V₂Te₂O₉ in P2₁/c, monoclinic, Re atom occupying a vanadium lattice site by ML-HSE06 hybrid DFT (remark: further charges may be stable) => (+/0) charge transition level above the VBM 2.11 eV
Nb₃O₆N in Cc, monoclinic by ML-r2SCAN+rVV10 => predicted band gap 1.99 eV